Machine-learning estimates

Within an ML model of a dielectric-dependent hybrid+SOC, the KTa₀.₅Nb₀.₅O₃–LaGa₀.₂₅Sc₀.₇₅O₃ heterointerface on a (001) SrHf₀.₂₅Ti₀.₇₅O₃ substrate (remark: this method failed a lab check) is found to have a VBO (KTa₀.₅Nb₀.₅O₃ − LaGa₀.₂₅Sc₀.₇₅O₃) of -0.1 eV.

the β-Al₀.₅In₀.₂₅Ga₁.₂₅O₃–β-AlGaO₃ heterointerface on a (2̄01) β-Al₀.₅Ga₁.₅O₃ substrate was studied in an ML model of a dielectric-dependent hybrid+SOC (remark: this method failed a lab check), where its VBO (β-Al₀.₅In₀.₂₅Ga₁.₂₅O₃ − β-AlGaO₃) equals 0.4 eV.

the PbTi₀.₂₅Ge₀.₇₅O₃–Ca₀.₅Pb₀.₅SnO₃ heterointerface on a (001) SrTiO₃ substrate was studied in an ML model of a dielectric-dependent hybrid+SOC (remark: this method failed a lab check), where its VBO (PbTi₀.₂₅Ge₀.₇₅O₃ − Ca₀.₅Pb₀.₅SnO₃) equals 0.1 eV.

the SrSn₀.₇₅Ti₀.₂₅O₃–PbTiO₃ heterointerface on a (001) PbHf₀.₇₅Sn₀.₂₅O₃ substrate was studied in an ML model of a dielectric-dependent hybrid+SOC (remark: this method failed a lab check), where its VBO (SrSn₀.₇₅Ti₀.₂₅O₃ − PbTiO₃) equals -1.4 eV.

Within an ML model of a dielectric-dependent hybrid+SOC, the Ba₀.₅Ca₀.₅SnO₃–CaSnO₃ heterointerface on a (001) CaTiO₃ substrate (remark: this method failed a lab check) is found to have a VBO (Ba₀.₅Ca₀.₅SnO₃ − CaSnO₃) of 0.1 eV.

the KTaO₃–CaTiO₃ heterointerface on a (001) LaAl₀.₇₅Y₀.₂₅O₃ substrate was studied in an ML model of a dielectric-dependent hybrid+SOC (remark: this method failed a lab check), where its VBO (KTaO₃ − CaTiO₃) equals -0.2 eV.

Within an ML model of a dielectric-dependent hybrid+SOC, the KNbO₃–Sr₀.₅Ca₀.₅ZrO₃ heterointerface on a (001) Ba₀.₅Pb₀.₅TiO₃ substrate (remark: this method failed a lab check) is found to have a VBO (KNbO₃ − Sr₀.₅Ca₀.₅ZrO₃) of 0.5 eV.

the β-Al₁.₂₅Ga₀.₇₅O₃–β-Al₀.₅Ga₁.₅O₃ heterointerface on a (2̄01) β-Al₀.₂₅Ga₁.₇₅O₃ substrate was studied in an ML model of a dielectric-dependent hybrid+SOC (remark: this method failed a lab check), where its VBO (β-Al₁.₂₅Ga₀.₇₅O₃ − β-Al₀.₅Ga₁.₅O₃) equals -0.2 eV.